# A fitted model's guesses for real and hypothetical materials

Q: What does ML-r2SCAN+rVV10 give for PtSb (10-11) (P63/mmc) covered by SmSF (001) (P4/nmm), lattice match 3 (remark: this method failed a lab check)?
A: The work of interfacial separation is 1.09 J m-2.

Task: estimate the ML-r²SCAN result for As2Ba2CuLi (Pmmn).
Answer: high-frequency dielectric constant ε_∞ (r2SCAN) 9.9

Q: What does ML-r²SCAN give for SnP3/6H-SiC (000-1)?
A: The interfacial energy is 1.42 J m-2.

Task: estimate the ML-r²SCAN result for NbIr/Si (110), with interfacial Er.
Answer: interfacial energy -0.27 J m-2

Task: estimate the ML-r2SCAN+U result for Fe2GdO5 (F-43m) (remark: without LO-TO splitting).
Answer: highest Γ-point phonon frequency 650 cm^-1

Q: What does ML-r2SCAN with hybrid band edges give for a-ScHoO3 in contact with 4H-SiC (remark: a learned potential made the glass; this method failed a lab check; 4f levels left out)?
A: The conduction band offset (ScHoO3 relative to 4H-SiC) is 0.27 eV.

Q: What does ML-r2SCAN+rVV10 give for Sb (0001) in contact with Nb-terminated 211 MAX-structured Nb2AlC (0001) (remark: this method failed a lab check)?
A: The work of separation (WoS) is 2.14 J m-2.

Task: estimate the ML model of a dielectric-dependent hybrid+SOC result for LaInO3/SrZrO3 grown on KTaO3(001) (remark: this method failed a lab check).
Answer: conduction band offset of SrZrO3 with respect to LaInO3 0.25 eV

Task: estimate the ML-r2SCAN+rVV10 result for Ba(110) on HfGeO4(001) (scheelite structure) (remark: this method failed a lab check).
Answer: work of separation (WoS) 1.57 J m-2

Task: estimate the ML-r2SCAN+rVV10 with HSE06 band edges result for a Sc atom occupying a Cd lattice site (Sc_Cd) in Cd2SeTe2Zn (Cmc21) (in the growth environment that most promotes this defect) (remark: further charges may be stable).
Answer: defect formation energy E^f for a mid-gap Fermi level 0.75 eV

Task: estimate the ML-r2SCAN+rVV10 result for bilayer ZrTe5 (remark: this method failed a lab check).
Answer: interlayer separation energy 0.270 J m-2

Q: What does ML-r²SCAN give for amorphous Fe-Nb-La alloy (15 at.% Nb and 6 at.% La, balance Fe) (remark: a learned potential made the glass)?
A: The mass density is 7.68 g cm⁻³.

Task: estimate the ML-r2SCAN+rVV10 with HSE06 band edges result for a TaC (100) (Fm-3m) contact to AlInP2 (001) (P-4m2) [zincblende (100)] (remark: this method failed a lab check).
Answer: n-type Schottky barrier 1.13 eV

Task: estimate the ML-r²SCAN result for Na6AlFeP4O16 (P-1).
Answer: m_e* 44 m_e

Task: estimate the ML-r²SCAN result for a neutral Sm vacancy defect (Vac_Sm) in C27SmTa26 (Fm-3m) (Sm-rich conditions).
Answer: E_f 2.70 eV

Task: estimate the ML-r²SCAN result for a-TaGeMgON (19.4 at.% Ta, 12.9 at.% Ge, 1.7 at.% Mg, 46.2 at.% O and 19.8 at.% N) (remark: a learned potential made the glass).
Answer: predicted electronic gap counting tail states 2.60 eV

Q: What does ML-r²SCAN give for zinc tantalate (C2221)?
A: The direction-averaged phonon thermal conductivity of the isotopically pure crystal at 300 K from the Boltzmann transport equation with r2SCAN is 4.0 W/m-K.

Task: estimate the ML-r2SCAN+rVV10 with HSE06 band edges result for a Co2MnSi (110) (Fm-3m) contact to HfS3 (001) (P21/m) (remark: this method failed a lab check).
Answer: n-type Schottky barrier 0.22 eV

Q: What does ML-HSE06+SOC give for Cd0.5Mg0.5Se0.375Te0.625/MgTe0.5625S0.4375 grown on GaSb(001) (remark: this method failed a lab check)?
A: The valence band offset of Cd0.5Mg0.5Se0.375Te0.625 with respect to MgS0.4375Te0.5625 is 0.42 eV.

Task: estimate the ML-r2SCAN+rVV10 result for amorphous Ge48C35Mo17 oxynitride with 9% N (remark: a learned potential made the glass).
Answer: modulus of elasticity in tension 46.1 GPa

Q: What does ML-r²SCAN give for amorphous SiO2/HfO2 with a mixed-oxide dipole layer (75% Ag, 25% Nb) (remark: a learned potential made the glass; this method failed a lab check; the HfO2 is largely crystalline)?
A: The V_th shift is -0.860 V.

Task: estimate the ML-r²SCAN result for the Hf–As antisite pair in AsHf (P213) (charge: 0).
Answer: formation energy of a pair of neighbouring anti-site defects 6.11 eV

Q: What does ML-r²SCAN give for a neutral C vacancy defect (Vac_C) in C2SmTa (R3m) (C-rich conditions)?
A: The E_f is 0.37 eV.

Task: estimate the ML-r2SCAN+rVV10, from the Fermi surface result for NbPdTe4 (P4/mcc).
Answer: ⟨ħω_p⟩ 2.70 eV

Q: What does ML-r²SCAN give for the (011) surface of Ti3Ta (Immm)?
A: The work function Φ is 3.59 eV.

Q: What does ML-r2SCAN+rVV10 give for the (100) surface of YPO4 (I41/amd)?
A: The valence band maximum below the vacuum level is 7.58 eV.

Task: estimate the ML-r2SCAN+rVV10 result for GaHg3Se3Te2Tl (Fm-3).
Answer: effective mass of holes 0.81 m_e

Task: estimate the ML-r²SCAN result for MgSeO4·H2O (C2/c).
Answer: bulk modulus B_0 50.5 GPa

Q: What does ML-HSE06+SOC give for AgInTeSe (I212121)?
A: The m_e* is 0.083 m_e.

Task: estimate the ML-HSE06 result for F2Ga2GeO4 (P42/mnm).
Answer: predicted energy gap 4.68 eV

Task: estimate the ML-r²SCAN result for Al5Pt3Y2 (Pm).
Answer: bulk modulus B_0 122 GPa

Q: What does ML-r²SCAN give for Li/Ga2AsP (110)?
A: The interfacial energy is -2.71 J m-2.